Estimates, from a fitted model

# ML-estimated bandgap [electron-volts]; ML-estimated volume modulus [GPa]; ML-estimated room-temperature thermal conductivity [W m⁻¹ K⁻¹]; ML-estimated volume per atom [Å³ per atom]
La2Ni(SeO)2 = 1.39, 78, 2.15, 18.87
rhombohedral ScTlTe0.1Se1.9 (R-3m) = 0.93, 46.3, 1.05, 25.8
orthorhombic IBr0.99Cl0.01 (Cmc2_1) = 1.69, 8.0, 0.67, 38.7
Sm3In3Te9Pt2S2 = 0.79, 45.7, 0.72, 28.6
La2Y4Fe4S13 (lanthanum yttrium iron sulfide) = 0.91, 77, 1.25, 20.8
Ni0.89Fe0.11O = 3.74, 194, 12.6, 9.27
Cs2AgBi0.05Sb0.95Br6 = 2.14, 22.9, 0.379, 35.7
Rb2Zn3Te4 (rubidium zinc telluride) = 2.59, 23.2, 0.87, 32.5
Fm-3m Pb0.98Sn0.02Se = 0.18, 52, 1.59, 28.7
Rb2Ce(AsSe4)2 = 1.46, 17.5, 0.61, 30.4
In2FeS3.06Se0.94 = 1.31, 44.1, 1.95, 23.3
Zn0.72Hg0.28Se (zinc mercury selenide) = 1.41, 60, 1.63, 24.0
DyBaSe3 = 1.73, 49.1, 1.01, 29.1
Ba3Ag2(GeS4)2 = 2.72, 43.7, 0.66, 25.1
Y2Se3 (diyttrium triselenide) = 2.22, 55, 2.59, 27.8
BaTb2Te3.25S0.75 = 1.55, 43.9, 1.01, 33.2